Q: What does ML-r²SCAN with HSE06 band edges give for Sb on P's site in NaP [P212121] (remark: further charges may be stable)?
A: The ε(-/0) − Ev is 1.52 eV.